Surrogate-model predictions

formula & space group & system & method & result \\
\hline
sapphire (Al2O3) & - & As_O-Zn_Al complex & ML-predicted hybrid DFT (HSE06) & binding energy for (As_O-Zn_Al) (q = +2) formed from As_O (q = +3) + Zn_Al (q = -1) (positive means attraction) 2.3 eV \\
diamond (C) & - & Ga_C-H_i complex & ML-predicted hybrid DFT (HSE06) & binding energy for neutral defects (positive means attraction) 3.13 eV \\
sinoite (Si2N2O) & - & Ag_Si-O_N complex & estimated hybrid DFT (HSE06) & binding energy for (Ag_Si-O_N) (q = +1) formed from Ag_Si (q = 0) + O_N (q = +1) (positive means attraction) 1.44 eV \\
wurtzite GaN & P63mc & Hf on Ga's site next to interstitial F & ML-hybrid DFT (HSE06) & binding energy for (Hf_Ga-F_i) (q = +2) formed from Hf_Ga (q = +1) + F_i (q = +1) (positive means attraction) 0.01 eV \\
diamond-cubic Ge & Fd-3m & Au on Ge's site next to C on Ge's site & ML-predicted hybrid DFT (HSE06) & binding energy for neutral defects (positive means attraction) 0.25 eV \\
CuAu-I ordered InGaAs2 & P-4m2 & Nb on Ga's site next to Sr on Ga's site, an ordered alloy & ML-hybrid DFT (HSE06) & binding energy for (Nb_Ga-Sr_Ga) (q = -1) formed from Nb_Ga (q = 0) + Sr_Ga (q = -1) (positive means attraction) 0.08 eV \\
CaF2 & Fm-3m & Y_Ca-Co_i complex & estimated hybrid DFT (HSE06) & binding energy for (Y_Ca-Co_i) (q = -2) formed from Y_Ca (q = -1) + Co_i (q = -1) (positive means attraction) 0.19 eV \\
alpha-quartz SiO2 & P3221 & Ge on Si's site next to P on Si's site & ML-estimated hybrid DFT (HSE06) & binding energy for neutral defects (positive means attraction) 0.66 eV \\
bixbyite In2O3 & Ia-3 & F on O's site next to interstitial Ni & ML-hybrid DFT (HSE06) & binding energy for (F_O-Ni_i) (q = +2) formed from F_O (q = +1) + Ni_i (q = +1) (positive means attraction) -0.4 eV \\
cubic BAs & F-43m & Si_As-Fe_i complex & ML-predicted hybrid DFT (HSE06) & binding energy for (Si_As-Fe_i) (q = +1) formed from Si_As (q = -1) + Fe_i (q = +2) (positive means attraction) 1.46 eV \\
anatase TiO2 & I4_1/amd & Y_Ti-Li_i complex & surrogate hybrid DFT (HSE06) & binding energy for (Y_Ti-Li_i) (q = +1) formed from Y_Ti (q = 0) + Li_i (q = +1) (positive means attraction) 0.01 eV \\
zinc-blende CdTe & - & W_Cd-Li_i complex & surrogate hybrid DFT (HSE06) & binding energy for (W_Cd-Li_i) (q = +1) formed from W_Cd (q = 0) + Li_i (q = +1) (positive means attraction) 0.15 eV \\
hexagonal La2O3 & P-3m1 & C_La-F_i complex & ML-predicted hybrid DFT (HSE06) & binding energy for (C_La-F_i) (q = +3) formed from C_La (q = +2) + F_i (q = +1) (positive means attraction) 0.67 eV \\
rhombohedral AlLaO3 & - & Ga_Al-La_O complex & ML-hybrid DFT (HSE06) & binding energy for EF at the CBM (positive means attraction) 0.61 eV \\
2H-WS2 & - & Hf_W-Na_i complex & ML-hybrid DFT (HSE06) & binding energy for EF at the CBM (positive means attraction) 0.96 eV \\
3C-GaP & - & Ge_Ga-H_i complex & estimated hybrid DFT (HSE06) & binding energy for (Ge_Ga-H_i) (q = 0) formed from Ge_Ga (q = +1) + H_i (q = -1) (positive means attraction) 0.84 eV \\
wurtzite AlN & - & La_Al-Te_N complex & ML-hybrid DFT (HSE06) & binding energy for (La_Al-Te_N) (q = -1) formed from La_Al (q = 0) + Te_N (q = -1) (positive means attraction) 0.78 eV \\
HfO2 & Pca2_1 & Li_Hf-Cr_i complex & ML-predicted hybrid DFT (HSE06) & binding energy for (Li_Hf-Cr_i) (q = -3) formed from Li_Hf (q = -3) + Cr_i (q = 0) (positive means attraction) 0.85 eV \\
wurtzite BeO & - & S_O-H_i complex & estimated hybrid DFT (HSE06) & binding energy for (S_O-H_i) (q = -1) formed from S_O (q = 0) + H_i (q = -1) (positive means attraction) 0.43 eV \\
diamond cubic Si & - & Ag_Si-Ru_Si complex & ML-hybrid DFT (HSE06) & binding energy for EF at the VBM (positive means attraction) 0.97 eV \\
rutile GeO2 & P42/mnm & Mo on Ge's site next to interstitial Fe & surrogate hybrid DFT (HSE06) & binding energy for (Mo_Ge-Fe_i) (q = +3) formed from Mo_Ge (q = +2) + Fe_i (q = +1) (positive means attraction) -0.62 eV \\
zinc-blende GaAs & - & Sc_Ga-Y_Ga complex & ML-hybrid DFT (HSE06) & binding energy for (Sc_Ga-Y_Ga) (q = 0) formed from Sc_Ga (q = 0) + Y_Ga (q = 0) (positive means attraction) -0.01 eV \\
BN & F-43m & K_B-C_i complex & estimated hybrid DFT (HSE06) & binding energy for EF at the CBM (positive means attraction) -0.98 eV \\
2H-WSe2 & - & As_W-V_Se complex & ML-hybrid DFT (HSE06) & binding energy for (As_W-V_Se) (q = 0) formed from As_W (q = 0) + V_Se (q = 0) (positive means attraction) 0.66 eV \\